# Estimates from a network trained on simulations for real and hypothetical materials (not calculations)

Sr3Ca9In6Ga2O24 (Cm) by ML-HSE06 -> high-frequency relative permittivity 3.58
Pb(111)/ZnTiO3(0001) (ilmenite type) by ML-r²SCAN+rVV10 with HSE06 band edges -> ΦBn 1.83 eV